formula, space group, system, method, result
Ag2GaBO4, No. 36, (010)-oriented surface, ML-r2SCAN, estimated surface band gap 0.82 eV
K2PdTe3O12, R-3m, -, ML-r2SCAN + spin-orbit coupling, SOC-corrected r2SCAN band gap 1.67 eV